Estimates for ideal, clean interfaces

With ML-predicted r2SCAN+rVV10, we obtain for Pm-3m TbHg(100) on F-43m ScAuSn(110) (remark: this method failed a lab check: work of separation) a work of separation W_sep of 2.5 J/m2.
Calculations on a film of orthorhombic PtSi(100) on SiC(111)A [F-43m] with ML-predicted r2SCAN+rVV10 (remark: this method failed a lab check: work of separation) yield a work of separation W_sep of 3.9 J/m2.
With ML-predicted r2SCAN+rVV10, we obtain for a film of rhombohedral KDyS2(10-14) on trigonal Ag2BaS2(10-11) a work of separation W_sep of 0.7 J/m2.
With ML-predicted r2SCAN+rVV10, we obtain for a film of orthorhombic YSi(111) on orthorhombic Pd3Te2(010) a work of separation W_sep of 2.3 J/m2.
With ML-predicted r2SCAN+rVV10, we obtain for a film of orthorhombic TlF3(101) on cubic MnS(100) a work of separation W_sep of 1.6 J/m2.
With ML-predicted r2SCAN+rVV10, we obtain for a film of tetragonal TiAl(001) on cubic ZrMo2(111) a work of separation W_sep of 5.3 J/m2.
Calculations on Pnnm RuAs2(101) on P212121 As2O5(100) with ML-predicted r2SCAN+rVV10 yield a work of separation W_sep of 1.9 J/m2.
With ML-predicted r2SCAN+rVV10, we obtain for a film of Td-WTe2(001) on cubic LaCd(110) a work of separation W_sep of 1.1 J/m2.
Calculations on a film of hexagonal V2AlC(0001) on orthorhombic HfTe5(010) with ML-predicted r2SCAN+rVV10 yield a work of separation W_sep of 2 J/m2.
With ML-predicted r2SCAN+rVV10, we obtain for a film of hexagonal MoS2(0001) on tetragonal Ba4Sb2O(001) a work of separation W_sep of 0.5 J/m2.
Calculations on a film of orthorhombic Cu2SnTe3(010) on cubic YSb(100) with ML-predicted r2SCAN+rVV10 yield a work of separation W_sep of 0.7 J/m2.
Calculations on a film of trigonal IrGe4(10-11) on orthorhombic Ta5B6(010) with ML-predicted r2SCAN+rVV10 yield a work of separation W_sep of 3.3 J/m2.
Calculations on a film of rhombohedral NaScO2(0001) on orthorhombic AlGaN2(100) [wurtzite (11-20)] with ML-predicted r2SCAN+rVV10 yield a work of separation W_sep of 0.9 J/m2.
Calculations on a film of fcc Au(111) on CsCl-type ThTe(110) with ML-predicted r2SCAN+rVV10 yield a work of separation W_sep of 2.2 J/m2.
With ML-predicted r2SCAN+rVV10, we obtain for P42/mnm GeO2(110) on I4/m CsAgO(110) a work of separation W_sep of 0.6 J/m2.
With ML-predicted r2SCAN+rVV10, we obtain for Fm-3m Ag(110) on Pm-3m ScPt(111) a work of separation W_sep of 2.4 J/m2.